Surrogate-model predictions

Sr(111) on LaScO3(001) (orthorhombic perovskite structure) by ML-r2SCAN+rVV10 (remark: this method failed a lab check: a work of adhesion's change between two substrates) => work of interfacial separation per unit area 0.8 J/m2
film of P4/mbm Mo3B2(110) on P-3m1 CaMg2As2(10-11) by ML-r2SCAN+rVV10 (remark: this method failed a lab check: work of separation) => interface separation energy 1.75 J/m2
film of P63/mmc Ru(0001) on Pm-3m NbIr3(110) by ML-r2SCAN+rVV10 => interface separation energy 5.07 J/m2
C2/m NbAs2(001) on Pm-3m AuZn(100) by ML-r2SCAN+rVV10 => interface separation energy 2.5 J/m2
film of Pnma Cr3C2(001) on Fm-3m Ir(100) by ML-r2SCAN+rVV10 => interface separation energy 6.65 J/m2
P21/m HfTe3(001) on I41md NbP(001) by ML-r2SCAN+rVV10 => interface separation energy 2.52 J/m2
film of P-421c Pd4Se(001) on I4/mmm TiGa3(112) by ML-r2SCAN+rVV10 => interface separation energy 3.7 J/m2
film of I-42d CuGaS2(110) on Immm Rb2PtS2(001) by ML-r2SCAN+rVV10 => interface separation energy 0.4 J/m2
film of I4/mcm Nb5Si3(110) on Fm-3m Pb(100) by ML-r2SCAN+rVV10 => interface separation energy 2.37 J/m2
film of Fm-3m Au(110) on I-42m Zr3GeO8(101) by ML-r2SCAN+rVV10 (remark: this method failed a lab check: work of separation) => interface separation energy 1.02 J/m2
film of P-6m2 MoP(10-10) on P21/m Nb2Se3(10-1) by ML-r2SCAN+rVV10 => interface separation energy 0.59 J/m2
film of P42/mnm IrO2(110) on I41/amd Mo2N(001) by ML-r2SCAN+rVV10 => interface separation energy 3.58 J/m2
I-42m Ag2BaGeS4(001) on P42/mnm RuIn3(001) by ML-r2SCAN+rVV10 => interface separation energy 1.02 J/m2
film of I4/mmm SrO2(001) on P42/nmc HfO2(100) by ML-r2SCAN+rVV10 => interface separation energy 1.37 J/m2
film of R-3m Bi(01-12) on Im-3m Ta(100) by ML-r2SCAN+rVV10 => interface separation energy 2.98 J/m2
film of Fd-3m ZrW2(100) on Fm-3m Ag(100) by ML-r2SCAN+rVV10 => interface separation energy 3.05 J/m2
film of R-3 CaSnO3(10-14) on Fm-3m Li2S(110) by ML-r2SCAN+rVV10 => interface separation energy 1.34 J/m2
film of Pm-3m MgAu(100) on Cmcm SrSn(111) by ML-r2SCAN+rVV10 => interface separation energy 1.6 J/m2
film of Pm-3m ThTe(110) on P-3m1 CaMg2As2(0001) by ML-r2SCAN+rVV10 (remark: this method failed a lab check: work of separation) => interface separation energy 1.01 J/m2
C2/m TaAs2(20-1) on P42/nmc Nb4O5(101) by ML-r2SCAN+rVV10 => interface separation energy 1.78 J/m2
P63/mmc NbSe2(0001) on P-3m1 Ti2O(0001) by ML-r2SCAN+rVV10 => interface separation energy 3.17 J/m2
film of P63/mmc Sr(10-10) on P4/mmm MnIr(110) by ML-r2SCAN+rVV10 => interface separation energy 2.4 J/m2
4H SiC(0001)A on R-3 ScCl3(0001) by ML-r2SCAN+rVV10 => interface separation energy 0.29 J/m2
film of Fm-3m InTe(100) on Cmc21 MoP2(010) by ML-r2SCAN+rVV10 => interface separation energy 0.72 J/m2
R-3m HgIn(11-20) on Pbcm CaNb2O4(100) by ML-r2SCAN+rVV10 (remark: this method failed a lab check: work of separation) => interface separation energy 1.22 J/m2
I4/mmm TaNi2(112) on Pnma Cd2GeAs4(001) by ML-r2SCAN+rVV10 (remark: this method failed a lab check: work of separation) => interface separation energy 2.52 J/m2
film of Fm-3m DyH2(111) on P-6m2 MoP(10-10) by ML-r2SCAN+rVV10 => interface separation energy 2.46 J/m2
film of P4/mcc NbTe4(111) on Fm-3m K2Pt(111) by ML-r2SCAN+rVV10 (remark: this method failed a lab check: work of separation) => interface separation energy 0.93 J/m2
film of I4/mmm TiGa3(112) on R-3c LaCuO3(11-20) by ML-r2SCAN+rVV10 => interface separation energy 3.45 J/m2
film of Pm-3n V3Sn(100) on I-4 Cu2ZnSnS4(100) by ML-r2SCAN+rVV10 (remark: this method failed a lab check: work of separation) => interface separation energy 2.62 J/m2
P6222 NbSi2(10-10) on P63/mmc Co(0001) by ML-r2SCAN+rVV10 => interface separation energy 4.06 J/m2
film of Pm-3m ZrRh3(111) on P-31m Ta2N(10-10) by ML-r2SCAN+rVV10 => interface separation energy 4.61 J/m2